Estimated by a model fitted to DFT

ML-estimated r2SCAN predicts that interstitial Ge diffusion in YF3 [Pnma] (orthorhombic, charge +2) has a rate-limiting migration barrier of 1.45 eV.
ML-estimated r2SCAN predicts that O on the Te site paired with a Te vacancy carrying total charge +2 in ZnTe [F-43m] (zinc-blende) has a migration barrier of 1.53 eV.
ML-r2SCAN predicts that the interstitial Sn atom in charge state 0 in ZnO [P63mc] (wurtzite) has an activation energy for migration of 0.85 eV.
surrogate r2SCAN predicts that Au migration by the interstitial mechanism in Y2O3 [Ia-3] (bixbyite, charge +3) has an activation energy for migration of 1.41 eV.